Estimates, from a fitted model

# ML-estimated band gap E_g [electron-volts]; ML-estimated incompressibility [GPa]; ML-estimated volume per atom [Å³]
MgGeP2 | 2.1 71 21.9
NaGeN [P63mc] | 2.2 69 14.72
Ga2Al7Te3As4P3 | 1.7 63 23.5
Cu2GeTe1.87Se1.13 | 0.49 59 24.4
BeH8N3.25O0.75Cl2 [C2/m] | 6.3 21.7 9.84
Cs2PbBr3.59I2.41 | 1.9 11.2 40.3
Cu1.96Ca0.099Zn0.891Ge0.28Si0.74Se4 [Pmn21] | 1.9 70 21.6
PbSe3 | 0.9 27.8 26.9